Q: What does ML-r²SCAN give for largely disordered LuTl deposited on a-HfO2, interfacial oxygen 7 nm⁻² (remark: a learned potential made the glass)?
A: The ideal work of separation with unrelaxed surfaces is 4.24 J m-2.

Q: What does ML-r²SCAN give for Re3Mo on amorphous SiO2 (remark: a learned potential made the glass)?
A: The ideal work of separation with unrelaxed surfaces is 1.69 J m-2.

Q: What does ML-r²SCAN give for YSb deposited on a-ZrO2 (remark: a learned potential made the glass)?
A: The ideal work of separation with unrelaxed surfaces is 2.04 J m-2.

Task: estimate the ML-r²SCAN result for BiRe deposited on a-HfSiO4, interfacial oxygen 4.5 nm⁻² (remark: a learned potential made the glass).
Answer: ideal work of separation with unrelaxed surfaces 1.01 J m-2